Surrogate-model predictions

* diamond cubic Si, Bi_Si-Cr_i pair: ML-estimated HSE06 (remark: shallow levels aren't counted) CBM-referenced depth of ε(+2/+1) 0.61 eV
* alpha-Al2O3 (R-3c), Cl_O-Cu_Al complex: surrogate HSE06 (remark: shallow levels aren't counted) CBM-referenced depth of ε(0/-1) 4.63 eV